Rough figures, taken from calculations and perturbed at random.

If approximate HSE06 + SOC is used for Al0.25Ga0.75As/In0.4375Al0.5625P on GaAs(110), the resulting valence-band offset (Al0.25Ga0.75As minus In0.4375Al0.5625P) is 0.6 eV.
The approximate r2SCAN meta-GGA data give the ΔEm for 3D migration for V_Zr-mediated Ag_Zr diffusion in rock-salt zirconium mononitride as about 3.0 eV.
We report the approximate HSE06 hybrid DFT pairing energy (positive means attraction) for neutral defects for Ga on the Sn site neighboring Zn on the Sn site in rutile stannic oxide (remark: the host may rearrange around Ga_Sn–Zn_Sn(0)) as about 1.4 eV.
Question: For Ga on the Sn site neighboring a missing O atom in alpha-stannous oxide (P4/nmm), what is the metastable Ec − ε(0/-) in approximate HSE06 hybrid DFT? Answer: 0.2 eV.
In approximate r2SCAN meta-GGA, the impurity-vacancy binding energy (positive for attraction) associated with V_Mo-mediated Re_Mo diffusion in bcc molybdenum is about 0.21 eV.
The pairing energy (positive means attraction) for Zn_Ga⁻ + V_O⁰ -> (Zn_Ga-V_O)⁻ that approximate r2SCAN meta-GGA assigns to Zn on the Ga site neighboring a missing O atom in monoclinic gallia is about 0.11 eV.
For reference, the approximate r2SCAN+rVV10 with HSE06 band edges hole Schottky barrier for ScPt(110) (Pm-3m) on top of ZnSnAs2(110) (I-42d) (remark: this method failed a lab check: a barrier's change between two metals on one substrate) is about 0.43 eV.
Evaluating the valence-edge offset (barrier for holes) for a-GaTbO3/ML WSe2 (remark: a learned potential made the glass; this method failed its lab check; 4f levels left out) with approximate r2SCAN with hybrid band edges gives about 2.2 eV.
Approximate r2SCAN+rVV10 with HSE06 band edges puts the valence-band offset (In2Se3-tet minus LaOBr) for LaOBr on In2Se3-tet (remark: this method failed a lab check: barrier for holes) at 3.04 eV.
This section concerns 1L-PtTe2/1L-HfS2 (remark: unreliable, as it has next to no gap; this method failed a lab check: barrier for holes), whose valence-band offset (HfS2 minus PtTe2) in approximate r2SCAN+rVV10 with HSE06 band edges is -2.10 eV.
We consider interstitial fluorine at the interface of silicon grown on (001)-oriented Si0.75Ge0.25 (1.66×10¹⁴ per cm²) (remark: the alloy is an ordered stand-in), for which the approximate HSE06 hybrid DFT bulk-to-interface segregation energy ΔE_seg (Si0.75Ge0.25 bulk reference) is -0.07 eV.
For the migration barrier within the (0 0 1) plane for V_Al-mediated Be_Al diffusion in wurtzite aluminum nitride (4- charge state) (remark: The guest and the vacancy have formal charges of one sign, so they may repel, and be kept together only by the definition), the approximate r2SCAN meta-GGA value is 1.85 eV.
As for GaAs/GaAs1−xSbx (x = 0.1875), (001) orientation, at the in-plane lattice constant of Al0.875Ga0.125As, the valence-band offset (GaAs minus GaAs0.8125Sb0.1875) with approximate HSE06 + SOC comes out at about -0.33 eV.
